Approximate values: calculated results with some random noise added.

The predicted conduction-band offset (top layer minus the bottom layer) for the WSe₂/PbBi₂Te₄ vdW heterojunction, using approximate r2SCAN+rVV10 with HSE06 band edges, is about 1.08 eV.
Property: conduction-band offset (top layer minus the bottom layer); system: the InSe/SnS₂ vdW heterojunction; approximate r2SCAN+rVV10 with HSE06 band edges value: 0.76 eV.
The predicted conduction-band offset (top layer minus the bottom layer) for the PtSeTe/SnS₂ vdW heterojunction (remark: unreliable, as it has next to no gap), using approximate r2SCAN+rVV10 with HSE06 band edges, is about 1.22 eV.
Result for the LaOCl/MoSi₂N₄ vdW heterojunction, approximate r2SCAN+rVV10 with HSE06 band edges level, conduction-band offset (top layer minus the bottom layer): about 1.30 eV.
In this work, the conduction-band offset (top layer minus the bottom layer) for the In2Se3-tet/PbBi₂Te₄ vdW heterojunction at the approximate r2SCAN+rVV10 with HSE06 band edges level is 1.17 eV.
